Compound; Space group; Theory; Ranganathan–Ostoja-Starzewski anisotropy index
LaPaB₁₄C₂; P1, no. 1; ML-r2SCAN; 0.22